ML estimates for possibly hypothetical materials.

Ca$_{2}$Zr$_{3}$O$_{8}$ (calcium zirconium oxide) (C2/m) by ML-DFT-r2SCAN => optical dielectric constant 3.74
RbInN$_{2}$ (rubidium indium nitride) (Fm$\bar{3}$m) by ML-r²SCANh => optical dielectric constant 5.22
HfMnNb$_{2}$Se$_{7}$ (hafnium manganese niobium selenide) (R$\bar{3}$m) by ML-r²SCAN+rVV10 => predicted band-gap energy 0.00 eV
CaI$_{2}$ homobilayer by ML-r²SCAN+rVV10 (remark: this method failed a lab check) => work of adhesion (W$_{ad}$) 0.163 J/m2